The (114) surface of Ba2Pt4GaGe3 (space group P-4m2) was studied in ML-r²SCAN, where its E_vac − E_F equals 3.3 eV.